Surrogate-model predictions

We ran estimated r2SCAN+rVV10 on Pb(111) deposited on LaGaO$_3$(120) (orthorhombic perovskite type) (remark: this method failed a lab check: a work of adhesion's change between two substrates) and found that its W$_{sep}$ is 0.65 J m-2. When Li(100) (Im$\bar{3}$m) grown on BaI$_2$(101) (Pnma) is calculated with estimated r2SCAN+rVV10 (remark: this method failed a lab check: work of separation), the W$_{sep}$ is 0.49 J m-2. We ran estimated r2SCAN+rVV10 on Bi(0001) (R$\bar{3}$m) grown on BaS$_3$(101) (P$\bar{4}$2$_1$m) (remark: this method failed a lab check: work of separation) and found that its W$_{sep}$ is 0.33 J m-2. We ran estimated r2SCAN+rVV10 on Nb(110) (Im$\bar{3}$m) grown on BaSrTi$_2$O$_6$(110) (I4mm) [perovskite (100)] (remark: this method failed a lab check: work of separation) and found that its W$_{sep}$ is 3.04 J m-2. We ran estimated r2SCAN+rVV10 on BiOI(001) (P4/nmm) grown on Cu$_2$ZnSnS$_4$(100) (I$\bar{4}$) and found that its W$_{sep}$ is 0.18 J m-2. We ran estimated r2SCAN+rVV10 on WTe$_2$(001) (Pmn2$_1$) grown on CuTe(001) (Pmmn) and found that its W$_{sep}$ is 0.27 J m-2. We ran estimated r2SCAN+rVV10 on NbC(100) (Fm$\bar{3}$m) grown on Ti$_9$Se$_2$(010) (Pbam) and found that its W$_{sep}$ is 2.33 J m-2. We ran estimated r2SCAN+rVV10 on NiSb(10$\bar{1}$0) (P6$_3$/mmc) grown on MgSiN$_2$(100) (Pna2$_1$) (remark: this method failed a lab check: work of separation) and found that its W$_{sep}$ is 0.99 J m-2. We ran estimated r2SCAN+rVV10 on Ga(111) (Cmce) grown on NbAs(101) (I4$_1$md) and found that its W$_{sep}$ is 2.25 J m-2. When Fm-3m Rh(110) on Fd-3m ZrW2(110) is calculated with estimated r2SCAN+rVV10, the W$_{sep}$ is 6.72 J m-2. When P63/m Ti3Se4(10-10) on Fm-3m NaCl(110) is calculated with estimated r2SCAN+rVV10 (remark: this method failed a lab check: work of separation), the W$_{sep}$ is 0.62 J m-2. We ran estimated r2SCAN+rVV10 on GaAs(111)B (F$\bar{4}$3m) grown on BaMg$_2$As$_2$(0001) (P$\bar{3}$m1) and found that its W$_{sep}$ is 1.28 J m-2. We ran estimated r2SCAN+rVV10 on Ir(111) on C(001) (diamond structure) (remark: this method failed its lab check) and found that its W$_{sep}$ is 3.72 J m-2. When Ge(100) (Fd$\bar{3}$m) grown on LaOCl(001) (P4/nmm) is calculated with estimated r2SCAN+rVV10, the W$_{sep}$ is 0.4 J m-2. When Sn(100) deposited on CaTiO$_3$(100) (orthorhombic perovskite type) is calculated with estimated r2SCAN+rVV10 (remark: this method failed a lab check: a work of adhesion's change between two substrates), the W$_{sep}$ is 0.57 J m-2. When Pd$_7$Se$_2$(001) (P2$_1$/c) grown on BaO$_2$(001) (I4/mmm) is calculated with estimated r2SCAN+rVV10 (remark: this method failed a lab check: work of separation), the W$_{sep}$ is 0.73 J m-2. When ScPO$_4$(110) (I4$_1$/amd) grown on CaGa$_4$O$_7$(100) (C2/c) is calculated with estimated r2SCAN+rVV10, the W$_{sep}$ is 1.13 J m-2. When RbCl(100) (Fm$\bar{3}$m) grown on TeO$_2$(101) (P4$_1$2$_1$2) is calculated with estimated r2SCAN+rVV10, the W$_{sep}$ is 0.4 J m-2. We ran estimated r2SCAN+rVV10 on Sr(10$\bar{1}$1) (P6$_3$/mmc) grown on Y$_2$C$_3$(100) (I$\bar{4}$3d) and found that its W$_{sep}$ is 1.55 J m-2. When PtSe$_2$(0001) (P$\bar{3}$m1) grown on NdGa$_2$(0001) (P6/mmm) is calculated with estimated r2SCAN+rVV10, the W$_{sep}$ is 2.01 J m-2. We ran estimated r2SCAN+rVV10 on BaMoO$_3$(111) (Pm$\bar{3}$m) grown on Cu$_2$SnTe$_3$(121) (Imm2) and found that its W$_{sep}$ is 1.93 J m-2. We ran estimated r2SCAN+rVV10 on Pm-3m CuAu3(110) on Fm-3m Co2MnGa(110) and found that its W$_{sep}$ is 3.22 J m-2. We ran estimated r2SCAN+rVV10 on LaBi(100) (Fm$\bar{3}$m) grown on AlGaN$_2$(100) (Pmc2$_1$) [wurtzite (11-20)] (remark: this method failed a lab check: work of separation) and found that its W$_{sep}$ is 0.99 J m-2. We ran estimated r2SCAN+rVV10 on Ca(001) deposited on VC(001) (rock salt type) (remark: this method has passed no lab check, and failed one on pairs that react) and found that its W$_{sep}$ is 1.83 J m-2. When B(01$\bar{1}$2) (R$\bar{3}$m) grown on Ga$_3$PO$_7$(11$\bar{2}$0) (R3m) is calculated with estimated r2SCAN+rVV10, the W$_{sep}$ is 3.74 J m-2. We ran estimated r2SCAN+rVV10 on Fm-3m Ni(110) on I4/mmm XeF2(101) (remark: this method failed a lab check: work of separation) and found that its W$_{sep}$ is 2.58 J m-2. When CuZn(110) deposited on Zr-ended SrZrO$_3$(101) (orthorhombic perovskite type) is calculated with estimated r2SCAN+rVV10 (remark: this method failed a lab check: a work of adhesion's change between two substrates), the W$_{sep}$ is 1.11 J m-2. We ran estimated r2SCAN+rVV10 on Re(10$\bar{1}$1) (P6$_3$/mmc) grown on SrAg$_5$(0001) (P6/mmm) and found that its W$_{sep}$ is 3.06 J m-2. We ran estimated r2SCAN+rVV10 on YOF(0001) (R$\bar{3}$m) grown on ScAl$_3$C$_3$(0001) (P6$_3$/mmc) and found that its W$_{sep}$ is 1.11 J m-2. We ran estimated r2SCAN+rVV10 on NiMnSb(100) (F$\bar{4}$3m) grown on Ta$_2$N(11$\bar{2}$$\bar{1}$) (P$\bar{3}$1m) and found that its W$_{sep}$ is 3.48 J m-2. When Pm-3m YAg(111) on F-43m AgI(111)B is calculated with estimated r2SCAN+rVV10 (remark: this method failed a lab check: work of separation), the W$_{sep}$ is 1.83 J m-2. We ran estimated r2SCAN+rVV10 on Pb(111) deposited on YF$_3$(010) (β-YF3 type) (remark: this method failed a lab check: a work of adhesion's change between two substrates) and found that its W$_{sep}$ is 0.26 J m-2.